## rhombohedral YAsSe3 (space group R3m)
ML-r2SCAN shifted to the HSE06 gap with spin–orbit coupling results
direct contribution to the absorption coefficient at 589 nm: 28.0 per μm

## monoclinic PuSc2Cs2S6 (space group C2/m)
ML-r2SCAN+rVV10 shifted to the HSE06 gap results
direct contribution to the absorption coefficient at 589 nm: 0.2 per μm

## tetragonal Tl4GeI6 (space group P4/mnc)
ML-r2SCAN+rVV10 shifted to the HSE06 gap results
direct contribution to the absorption coefficient at 589 nm: 0.0 per μm

## Ba3LaInSe6 (space group R-3c)
ML-r2SCAN+rVV10 shifted to the HSE06 gap results
direct contribution to the absorption coefficient at 589 nm: 0.0 per μm

## triclinic BiSr4Se3S3Br5 (space group P-1)
ML-r2SCAN+rVV10 shifted to the HSE06 gap results
direct contribution to the absorption coefficient at 589 nm: 0.0 per μm

## Y8GaTeP7O34 (space group P-1)
ML-r2SCAN shifted to the HSE06 gap results
direct contribution to the absorption coefficient at 589 nm: 0.0 per μm

## monoclinic V2Sc3Pm3S14 (space group Pm)
ML-r2SCAN shifted to the HSE06 gap results
direct contribution to the absorption coefficient at 589 nm: 15.6 per μm

## CsKYLuGa8H32 (space group P1)
ML-r2SCAN shifted to the HSE06 gap results
direct contribution to the absorption coefficient at 589 nm: 0.0 per μm

## monoclinic Ti2NiBaO6 (space group C2/c)
ML-r2SCAN+U shifted to the HSE06 gap results
direct contribution to the absorption coefficient at 589 nm: 0.0 per μm

## orthorhombic TiPr2O5 (space group Pnma)
ML-r2SCAN shifted to the HSE06 gap results
direct contribution to the absorption coefficient at 589 nm: 0.0 per μm

## cubic Y2BaSe4 (space group Fd-3m)
ML-r2SCAN+rVV10 shifted to the HSE06 gap results
direct contribution to the absorption coefficient at 589 nm: 0.0 per μm

## orthorhombic UCuRbS3 (space group Cmcm)
ML-r2SCAN+rVV10 shifted to the HSE06 gap results
direct contribution to the absorption coefficient at 589 nm: 0.0 per μm

## monoclinic KRb3As2O5 (space group Cm)
ML-r2SCAN shifted to the HSE06 gap results
direct contribution to the absorption coefficient at 589 nm: 0.0 per μm

## monoclinic manganese fluorosilicate (MnSiF6) (space group P21/c)
ML-r2SCAN+U shifted to the HSE06 gap results
direct contribution to the absorption coefficient at 589 nm: 0.0 per μm

## rhombohedral CsAgB2F8 (space group R-3)
ML-r2SCAN shifted to the HSE06 gap results
direct contribution to the absorption coefficient at 589 nm: 0.0 per μm

## BeAl3SiO6(BO3) (space group Pnma)
ML-r2SCAN shifted to the HSE06 gap results
direct contribution to the absorption coefficient at 589 nm: 0.0 per μm

## CsTlB2Cl8 (space group R-3)
ML-r2SCAN+rVV10 shifted to the HSE06 gap results
direct contribution to the absorption coefficient at 589 nm: 0.0 per μm

## orthorhombic CoMgF4 (space group Cmmm)
ML-r2SCAN+U shifted to the HSE06 gap results
direct contribution to the absorption coefficient at 589 nm: 0.0 per μm

## trigonal CdLiNaO2 (space group P3m1)
ML-r2SCAN shifted to the HSE06 gap results
direct contribution to the absorption coefficient at 589 nm: 0.3 per μm

## monoclinic InLi3Rb2Br6 (space group C2/m)
ML-r2SCAN+rVV10 shifted to the HSE06 gap results
direct contribution to the absorption coefficient at 589 nm: 0.0 per μm

## K3EuF7 (space group Cm)
ML-r2SCAN shifted to the HSE06 gap results
direct contribution to the absorption coefficient at 589 nm: 1.7 per μm

## orthorhombic monocalcium aluminate (CaAl2O4) (space group Ama2)
ML-r2SCAN shifted to the HSE06 gap results
direct contribution to the absorption coefficient at 589 nm: 0.0 per μm

## rhombohedral Be2Sr3SF7 (space group R-3)
ML-r2SCAN shifted to the HSE06 gap results
direct contribution to the absorption coefficient at 589 nm: 0.0 per μm

## Sr2TbRuO6 (space group P21/c)
ML-r2SCAN shifted to the HSE06 gap results
direct contribution to the absorption coefficient at 589 nm: 0.0 per μm